Estimates for ideal, clean interfaces

tetragonal Pt₃Ge(211)/fcc Pd(100) by surrogate r2SCAN+rVV10 -> work of separation 3.57 J m-2
fcc Pd(110)/orthorhombic CaZrO₃(100) by surrogate r2SCAN+rVV10 (remark: this method failed a lab check: work of separation) -> work of separation 1.62 J m-2
I4/mmm NbGa3(001) on Pm-3n V3Ge(110) by surrogate r2SCAN+rVV10 -> work of separation 4.18 J m-2
L10 NbIr(100)/tetragonal Mo₅Si₃(110) by surrogate r2SCAN+rVV10 -> work of separation 4.83 J m-2
Fm-3m PtIn2(110) on Fd-3m ZrW2(110) by surrogate r2SCAN+rVV10 -> work of separation 3.41 J m-2
tetragonal Zr₂Si(101)/defect chalcopyrite ZnAl₂Se₄(100) by surrogate r2SCAN+rVV10 (remark: this method failed a lab check: work of separation) -> work of separation 1.43 J m-2
Pnma MoGe2(101) on Fm-3m RbBr(100) by surrogate r2SCAN+rVV10 (remark: this method failed a lab check: work of separation) -> work of separation 0.51 J m-2
hexagonal Co(0001)/cubic HfRu(100) by surrogate r2SCAN+rVV10 -> work of separation 4.62 J m-2
orthorhombic Nb₃B₄(001)/fcc Th(110) by surrogate r2SCAN+rVV10 -> work of separation 3.32 J m-2
C15 YRh₂(110)/monoclinic Zn₃Mo₂O₉(001) by surrogate r2SCAN+rVV10 (remark: this method failed a lab check: work of separation) -> work of separation 2.26 J m-2
hexagonal Tc(101̄0)/rhombohedral KLaS₂(101̄4) by surrogate r2SCAN+rVV10 (remark: this method failed a lab check: work of separation) -> work of separation 1.63 J m-2
cubic Mo₃Ga(111)/trigonal La₂O₃(0001) by surrogate r2SCAN+rVV10 (remark: this method failed a lab check: work of separation) -> work of separation 2.53 J m-2